Estimates, from a fitted model

For each compound: ML-estimated band gap [eV]; ML-estimated Debye temperature θ_D [K]; ML-estimated Young's modulus E [GPa]; ML-estimated coefficient of linear thermal expansion [10⁻⁶/K]
KGdSe2 is 3.10, 230, 56, 16.4
RbInAg<sub>2</sub>Se<sub>3</sub> is 1.69, 150, 30.4, 19.9
MgTeCl<sub>4</sub> is 2.93, 190, 25.1, 25.0
As<sub>4</sub>S<sub>9</sub> is 2.33, 200, 25.8, 23.2
Ba<sub>2</sub>Mg<sub>0.8</sub>Ni<sub>0.2</sub>MoO<sub>6</sub> is 2.26, 440, 194, 10.9
Hg7.44Mn0.06P4Cl6 is 2.00, 140, 32.1, 22.5
P<sub>0.96</sub>As<sub>0.04</sub> is 0.51, 310, 47.8, 10.4
La0.34Fe1.66O3 is 2.08, 520, 183, 9.5
GaCuSn<sub>2</sub>O<sub>3</sub> is 1.44, 310, 91, 11.6
Au3DyK2Te4 is 0.99, 140, 34.0, 22.2
Ni0.63Fe0.37O [Fm-3m] is 2.86, 520, 185, 10.7
Si<sub>3</sub>La<sub>2.85</sub>In<sub>0.15</sub>O<sub>10.5</sub> is 6.23, 460, 135, 7.7
Rb<sub>2</sub>SnCl<sub>5.7</sub>H<sub>0.3</sub> is 3.75, 150, 16.5, 35.5
Cs<sub>3</sub>Sb<sub>0.57</sub>Bi<sub>1.43</sub>Cl<sub>9</sub> is 2.89, 150, 19.3, 34.3
MnPTe<sub>3</sub> is 1.33, 160, 36.8, 13.1
Zn<sub>0.93</sub>Bi<sub>0.07</sub>O is 3.02, 380, 111, 5.8
Cd3As1.41P0.59 is 0.18, 190, 56, 13.7
AlAs0.06Sb0.94 is 1.62, 300, 77, 4.3
Na<sub>4</sub>Ca<sub>3</sub>Te<sub>2</sub>Se<sub>3</sub> is 2.98, 260, 52, 22.2
Cs<sub>2</sub>Pr<sub>2</sub>Zr<sub>2</sub>Bi<sub>6</sub>O<sub>17</sub> is 2.87, 270, 92, 8.5
CeBSb<sub>0.04</sub>N<sub>1.96</sub> is 2.74, 470, 189, 8.4
Sc<sub>0.4</sub>Gd<sub>1.6</sub>Si<sub>2</sub>S<sub>7</sub> is 2.86, 300, 61, 9.5
Ce<sub>2</sub>Y<sub>3</sub>As<sub>2</sub>Br<sub>3</sub>O<sub>11</sub> is 3.01, 340, 105, 9.2
Ga<sub>6</sub>Te<sub>10</sub>Pb<sub>0.95</sub>Al<sub>0.05</sub> is 1.05, 180, 40.3, 11.8
BeCu<sub>2</sub>GeSe<sub>4</sub> is 1.62, 300, 87, 9.6
CaMg<sub>1.8</sub>N<sub>2</sub>Zn<sub>0.2</sub> is 3.09, 620, 174, 11.2
Ru<sub>0.9</sub>Ir<sub>0.1</sub>O<sub>2</sub> [Pa-3, #205] is 0.56, 560, 311, 6.0
Ba2SmAlTe5 is 1.42, 170, 43.7, 14.7
Ba<sub>2</sub>Ga<sub>2</sub>Se<sub>5</sub> is 2.42, 200, 49.4, 12.7
CsGdGeS<sub>4</sub> is 3.49, 200, 35.1, 17.3
Na<sub>1.92</sub>Li<sub>0.08</sub>Ge<sub>2</sub>O<sub>5</sub> is 4.87, 400, 72, 12.4
Fe<sub>2</sub>Ge<sub>0.85</sub>Pt<sub>0.15</sub>O<sub>4</sub> is 2.19, 470, 149, 8.7